{"compound": "Ta19.9Al7.7Y4.5O67.9 glass", "method": "ML-r2SCAN", "remark": "a learned potential made the glass", "ΔE_f [eV/atom]": -3.07}
{"compound": "arsenic-selenium glass (29 at.% As and 71 at.% Se)", "method": "ML-r2SCAN+D3", "remark": "a learned potential made the glass", "ΔE_f [eV/atom]": 0.01}
{"compound": "amorphous Sb40Se41S19", "method": "ML-r2SCAN+D3", "remark": "a learned potential made the glass", "ΔE_f [eV/atom]": -0.20}
{"compound": "germanium-arsenic-tellurium glass (35 at.% Ge, 15 at.% As and 50 at.% Te)", "method": "ML-r2SCAN+D3", "remark": "a learned potential made the glass", "ΔE_f [eV/atom]": 0.08}
{"compound": "Y23.6Si8.4Mg8O60.1 glass", "method": "ML-r2SCAN", "remark": "a learned potential made the glass", "ΔE_f [eV/atom]": -3.44}
{"compound": "Ga42.3O46.2N11.5 glass", "method": "ML-r2SCAN", "remark": "a learned potential made the glass", "ΔE_f [eV/atom]": -1.90}
{"compound": "Y19Mg8.5La6.9Si6.1O59.5 glass", "method": "ML-r2SCAN", "remark": "a learned potential made the glass", "ΔE_f [eV/atom]": -3.44}
{"compound": "Al17.4La15.2Ta5.3O62.1 glass", "method": "ML-r2SCAN", "remark": "a learned potential made the glass", "ΔE_f [eV/atom]": -3.37}
{"compound": "La22.6Ti10.4Si4.1O62.9 glass", "method": "ML-r2SCAN", "remark": "a learned potential made the glass", "ΔE_f [eV/atom]": -3.42}
{"compound": "Si22.9Sr6.9Al4Ti2.5O63.7 glass", "method": "ML-r2SCAN", "remark": "a learned potential made the glass", "ΔE_f [eV/atom]": -3.06}
{"compound": "amorphous As17Si39Se34S10", "method": "ML-r2SCAN+D3", "remark": "a learned potential made the glass", "ΔE_f [eV/atom]": -0.25}
{"compound": "germanium-silicon-tellurium glass (21 at.% Ge, 7 at.% Si and 72 at.% Te)", "method": "ML-r2SCAN+D3", "remark": "a learned potential made the glass", "ΔE_f [eV/atom]": 0.06}
{"compound": "amorphous Si14S86", "method": "ML-r2SCAN+D3", "remark": "a learned potential made the glass", "ΔE_f [eV/atom]": -0.23}
{"compound": "Si28.6Mg6.3Sc4.3O42.6N18.2 glass", "method": "ML-r2SCAN", "remark": "a learned potential made the glass", "ΔE_f [eV/atom]": -2.37}
{"compound": "amorphous Si84Ta16 oxide", "method": "ML-r2SCAN", "remark": "a learned potential made the glass", "ΔE_f [eV/atom]": -2.93}
{"compound": "La21.4Si14Ti1.5O63.1 glass", "method": "ML-r2SCAN", "remark": "a learned potential made the glass", "ΔE_f [eV/atom]": -3.46}